Estimated by a model fitted to DFT

Q: What does ML-predicted r²SCAN+rVV10 give for P-62m TaN(10-10) on P63/mmc LiO(11-20) (remark: this method failed a lab check: work of separation)?
A: The work of separation (WoS) is 5.95 J m⁻².

Q: What does ML-predicted r²SCAN+rVV10 give for Mo(110) on YAlO3(001) (orthorhombic perovskite structure) (remark: this method failed a lab check: a work of adhesion's change between two substrates)?
A: The interfacial cleavage energy is 1.99 J m⁻².

Task: estimate the ML-predicted r²SCAN+rVV10 result for Fm-3m Ar(110) on Fm-3m SrF2(111).
Answer: work of separation (WoS) 0.12 J m⁻²

Task: estimate the ML-predicted r²SCAN+rVV10 result for the V2C(110)/hexagonal La(0001) interface.
Answer: work of separation (WoS) 2.84 J m⁻²